Approximate values from a learned model for real and hypothetical materials.

compound & symmetry & case & theory & formation energy [eV] \\
\hline
Y$_{2}$CdGe$_{6}$Se$_{4}$S$_{9}$ & Fd$\bar{3}$m & neutral missing Se atom, μ_Se at the Se-rich limit & ML-r2SCAN+rVV10 & 1.60 \\
BiCuPtS$_{2}$ & Cmc2$_{1}$ & neutral missing S atom, μ_S at the S-rich limit & ML-r²SCAN & 1.74 \\
YTlMo2O8 & P2 & neutral O vacancy, O-rich & ML-r2SCAN+U & 4.38 \\
Ta$_{5}$Tb$_{3}$ & I4/mcm & neutral missing Ta atom, μ_Ta at the Ta-rich limit & ML-r²SCAN & 1.87 \\
Pm$_{3}$Ni$_{6}$Zn$_{5}$ & Immm & neutral missing Ni atom, μ_Ni at the Ni-rich limit & ML-r²SCAN & 0.83 \\
AgBiTe2 & R-3m & neutral Te vacancy, Te-rich & ML-r2SCAN+rVV10 & 1.60 \\
La$_{3}$Sc$_{2}$AlO$_{9}$ & P2$_{1}$/c & neutral missing O atom, μ_O at the O-rich limit & ML-r²SCAN & 6.75 \\
Hf$_{2}$MoTe$_{2}$ & I4/mmm & neutral missing Mo atom, μ_Mo at the Mo-rich limit & ML-r²SCAN & 1.78 \\
ZnCdS$_{2}$ & R3m & neutral missing Cd atom, μ_Cd at the Cd-rich limit & ML-r²SCAN & 4.07 \\
CuZr$_{2}$O$_{5}$ & Cmcm & neutral missing O atom, μ_O at the O-rich limit & ML-r²SCAN & 3.44 \\
Ca9As2Se6 & Pnma & neutral Se vacancy, Se-rich & ML-r²SCAN & 5.01 \\
AgRh$_{2}$ & Cm & neutral missing Ag atom, μ_Ag at the Ag-rich limit & ML-r²SCAN & 1.00 \\
YAgAl$_{2}$ & Cmcm & neutral missing Y atom, μ_Y at the Y-rich limit & ML-r²SCAN & 3.34 \\
LaSbTeO6 & P-31c & neutral O vacancy, O-rich & ML-r²SCAN & 2.99 \\
YAg$_{2}$Zn$_{10}$ & Fmmm & neutral missing Y atom, μ_Y at the Y-rich limit & ML-r²SCAN & 3.40 \\
Nb$_{4}$MoS$_{10}$ & R3m & neutral missing S atom, μ_S at the S-rich limit & ML-r²SCAN & 2.37 \\
CuIrO$_{2}$ & R$\bar{3}$m & neutral missing Ir atom, μ_Ir at the Ir-rich limit & ML-r²SCAN & 0.92 \\
Mn$_{2}$CrTe$_{6}$ & P2$_{1}$/m & neutral missing Te atom, μ_Te at the Te-rich limit & ML-r2SCAN+rVV10 & 1.12 \\
Mn$_{3}$Ir & P6$_{3}$/mmc & neutral missing Ir atom, μ_Ir at the Ir-rich limit & ML-r²SCAN & 2.84 \\
W$_{4}$C$_{3}$O$_{2}$ & R$\bar{3}$m & neutral missing O atom, μ_O at the O-rich limit & ML-r²SCAN & 4.56 \\
TiTaN & P4/nmm & neutral missing Ti atom, μ_Ti at the Ti-rich limit & ML-r²SCAN & 3.35 \\
LaNiO3 & Pnma & neutral Ni vacancy, Ni-rich & ML-r2SCAN+U & 4.06 \\
AgSeO3 & C2/m, no. 12 & neutral O vacancy (VO), O-rich & ML-r2SCAN+rVV10 & 1.05 \\
ZnTiTa$_{2}$O$_{8}$ & P2 & neutral missing O atom, μ_O at the O-rich limit & ML-r²SCAN & 5.60 \\